tetragonal NaTa₂Cr₃Ga₂O₁₆ (I4₁/a)
functional: ML-GW (G0W0@r²SCAN)
predicted VBM–CBM gap: 1.04 eV

monoclinic Mg₄VSiGeN₇ (P2₁)
functional: ML-HSE06
predicted VBM–CBM gap: 3.56 eV

LaCl2F (P1)
functional: ML-HSE06
predicted VBM–CBM gap: 6.12 eV

Hg2Cd2BeTe5 (C2)
functional: ML-HSE06
predicted VBM–CBM gap: 1.28 eV

rhombohedral Ni₂AuSn₄ (R3̄m)
functional: ML-HSE06
predicted VBM–CBM gap: 0.00 eV

trigonal NaLiCuAsO₄ (P3₂)
functional: an ML model of an optimally tuned hybrid with spin-orbit coupling
predicted VBM–CBM gap: 4.50 eV

orthorhombic Sc₂ZnN (Cmcm)
functional: ML-HSE06
predicted VBM–CBM gap: 0.00 eV

triclinic KY₄H₃ClF₂₂ (P1̄)
functional: ML-HSE06
predicted VBM–CBM gap: 3.17 eV

hexagonal TeNb₃Se₆ (P6₃22)
functional: ML-HSE06
predicted VBM–CBM gap: 0.00 eV

orthorhombic SrY₃Si₄ (Pmmn)
functional: ML-HSE06
predicted VBM–CBM gap: 0.00 eV

CrTa3(PO4)6 (R3)
functional: ML-HSE06
predicted VBM–CBM gap: 4.54 eV

MgPtBe4 (F-43m)
functional: ML-HSE06
predicted VBM–CBM gap: 0.39 eV